{"formula": "non-crystalline gallium-germanium-antimony-sulfur (22 at.% Ga, 3 at.% Ge, 9 at.% Sb and 66 at.% S)", "xc": "ML-hybrid DFT (HSE06)", "remark": "a learned potential made the glass", "predicted gap without tail states [eV]": 2.4}